Estimates only: a machine-learned model predicted what each named method would give, and no value below is a calculation or measurement. Some random noise has been added.

With the surrogate r2SCAN functional, the relaxed work of separation (impurity left on the energetically preferred surface) for the TiN(001)/NiSi2(110) (fluorite structure) boundary decorated with F at a dose of 2.4e14 cm^-2 (remark: not checked against measurements) works out to 0.3 J/m2.
Within the surrogate r2SCAN+rVV10 approximation, the relaxed adhesion energy (work per area to split the interface, minimized over which surface keeps the impurity) for the interface between Sn(100) and SiO2(111) (α-cristobalite structure) containing 0.92 ML of Cl (remark: this method failed a lab check: a work of adhesion's change between two substrates) takes the value 0.6 J/m2.
In the surrogate r2SCAN+rVV10 description of Os(0001) on PbF2(110) (fluorite structure) with C at an areal density of 13.2 nm^-2 trapped beneath the film (remark: this method failed a lab check: a work of adhesion's change between two substrates), the relaxed work of separation is about 0.3 J/m2.
The surrogate r2SCAN+rVV10 result for the work of adhesion (energy per area to part the interface into relaxed surfaces, leaving the impurity where the energy is lower) of the Cd(0001)/TiO2-ended BaTiO3(001) (cubic perovskite structure) boundary decorated with S impurities at 1.1e15 cm⁻² (remark: this method failed a lab check: a work of adhesion's change between two substrates) is 0.43 J/m2.
Result for the Au(111)/C40-type VSi2(0001) interface after the addition of S impurities at 5.6e14 cm⁻² (remark: this method has passed no lab check, and failed one on pairs that react), surrogate r2SCAN+rVV10 level, separation energy per unit area (after relaxation, impurity kept on the side that minimizes the energy): 0.7 J/m2.
Surrogate r2SCAN+rVV10 puts the work of adhesion (energy per area to part the interface into relaxed surfaces, leaving the impurity where the energy is lower) for the Ce(001)/Ta2C(01-12) (anti-CdI2 structure) interface with 2.7e14 atoms/cm² of O (remark: this method has passed no lab check, and failed one on pairs that react) at 3.2 J/m2.
Next is an overlayer of Ag(111) on C49-type TiSi2(001) with P at a dose of 9.1e14 cm^-2 at the buried interface (remark: this method has passed no lab check, and failed one on pairs that react), where surrogate r2SCAN+rVV10 puts the relaxed separation energy per unit area at 1.3 J/m².
In the case of the Pd(001)-on-MoO2(100) (tugarinovite structure) interface carrying S at an areal density of 8.5 nm^-2 (remark: not checked against measurements), the relaxed adhesion energy (work per area to split the interface, minimized over which surface keeps the impurity) from surrogate r2SCAN is 0.54 J/m2.
According to surrogate r2SCAN, the interfacial work of separation (both surfaces relaxed, impurity retained by the one that binds it more strongly) for matlockite-type LaOBr(001) coated with Sn(100), with B impurities at 1.1e15 cm⁻² at the boundary (remark: not checked against measurements) equals 0.08 J/m².
The predicted work of separation (relaxed, with the impurity staying on whichever surface gives the lower energy) for Sr-ended SrVO3(001) (cubic perovskite structure) coated with Au(111), with 3.4e14 atoms/cm² of Al at the boundary (remark: this method has passed no lab check, and failed one on pairs that react), using surrogate r2SCAN+rVV10, is 1.47 J/m2.
The work of adhesion (energy per area to part the interface into relaxed surfaces, leaving the impurity where the energy is lower) that surrogate r2SCAN assigns to an overlayer of Pd(111) on A-type sesquioxide-type La2O3(0001) with N at 13.1 atoms per nm² at the buried interface (remark: not checked against measurements) is about 0.19 J/m2.
With the surrogate r2SCAN functional, the work of separation (relaxed separated slabs minus the joined interface, per unit area, with the impurity on its preferred side) for Cr(110) on rock salt-type MgO(110) with H at an areal density of 6.7 nm^-2 trapped beneath the film (remark: not checked against measurements) works out to about 1.79 J/m².
The surrogate r2SCAN+rVV10 work of separation (relaxed separated slabs minus the joined interface, per unit area, with the impurity on its preferred side) for a film of Sn(100) on TaN(001) (rock salt structure) with Mn impurities at 1.2e15 cm⁻² at the interface (remark: this method has passed no lab check, and failed one on pairs that react) is 4.3 J/m2.
If you need the impurity-modified work of separation for the Ag(001)/polar orthorhombic hafnia-type HfO2(210) stack with 7.0 Cl atoms per square nanometre between the layers (remark: this method failed a lab check: a work of adhesion's change between two substrates), surrogate r2SCAN+rVV10 gives 0.7 J/m².
The short answer is that the surrogate r2SCAN+rVV10 relaxed separation work (lower of the values for leaving the impurity on the film or on the substrate) for the interface between Zn(0001) and CrB-type NbB(111) containing an amount of Si equivalent to 1/4 ML (remark: this method has passed no lab check, and failed one on pairs that react) is about 1.6 J/m2.
Entry for corundum-type Al2O3(0001) covered first with 8.9e14 S atoms per square centimetre and then with In(101) (remark: this method failed a lab check: a work of adhesion's change between two substrates): surrogate r2SCAN+rVV10 film-substrate work of separation (including relaxation, with the impurity remaining on the surface where it is more stable) = about 1.1 J/m2.
Estimated work of separation (relaxed, with the impurity staying on whichever surface gives the lower energy) for the Pt(001)/InTaO4(010) (wolframite structure) boundary decorated with an amount of Ti equivalent to 1.08 ML (remark: this method failed a lab check: a work of adhesion's change between two substrates) (surrogate r2SCAN+rVV10): 3.4 J/m2.
Surrogate r2SCAN+rVV10 | the interface between Ta(110) and tetragonal zirconia-type ZrO2(101) containing O at a dose of 1.0e15 cm^-2 (remark: this method failed a lab check: a work of adhesion's change between two substrates) | interfacial work of separation | 1.55 J/m2
